Crystal & Method & Remark & Energy of formation from the elements [eV per atom] \\
\hline
amorphous Si81H6N8O5 at 1.472 g/cm³ & ML-r2SCAN+rVV10 & a learned potential made the glass & 0.08 \\
amorphous Ti87Si13 oxide & ML-r2SCAN+rVV10 & a learned potential made the glass & -3.24 \\
amorphous Si68Mg17P8Hf7 oxynitride with 20% N & ML-r2SCAN+rVV10 & a learned potential made the glass & -2.56 \\
a-Sn-Ge-Zn-O (cation ratio Sn:Ge:Zn = 51:32:17) & ML-r2SCAN+rVV10 & a learned potential made the glass & -1.70 \\
amorphous titanium-hafnium-silicon (48 at.% Ti, 3 at.% Hf and 49 at.% Si) & ML-DFT-r2SCAN & a learned potential made the glass & -0.49 \\
amorphous Ta65Y35 oxide & ML-r2SCAN+rVV10 & a learned potential made the glass & -3.33 \\
amorphous germanium-silicon-arsenic-tellurium (45 at.% Ge, 3 at.% Si, 10 at.% As and 42 at.% Te) & ML-r2SCAN+rVV10 & a learned potential made the glass & 0.08 \\
amorphous P65Al25La10 & ML-DFT-r2SCAN & a learned potential made the glass & -0.66 \\
amorphous Al43N31B16P10 oxide & ML-r2SCAN+rVV10 & a learned potential made the glass & -2.46 \\
amorphous Al45La35Hf20 oxide & ML-r2SCAN+rVV10 & a learned potential made the glass & -3.55 \\
amorphous Zr-doped PbO (10 cation % Zr) & ML-r2SCAN+rVV10 & a learned potential made the glass & -1.53 \\
amorphous boron-tellurium-sulfur (32 at.% B, 13 at.% Te and 55 at.% S) & ML-r2SCAN+rVV10 & a learned potential made the glass & -0.41 \\